Machine-learning estimates, not calculations

Pm-3n Nb3Sn(110) on Fm-3m Ir(100)
functional: ML-estimated r2SCAN+rVV10
work of separation W_sep: 5.94 J/m2

Pm-3m SrHg(100) on F-43m GaSb(100)
functional: ML-estimated r2SCAN+rVV10
remark: this method failed a lab check: work of separation
work of separation W_sep: 1.64 J/m2

rhodium(001) in contact with aluminum nitride (11−20)
functional: ML-estimated r2SCAN+rVV10
remark: this method failed its lab check
work of separation W_sep: 2.7 J/m2

tetragonal digallium pentatelluride (101)/rhombohedral strontium nitride iodide (10-11)
functional: ML-estimated r2SCAN+rVV10
work of separation W_sep: 0.56 J/m2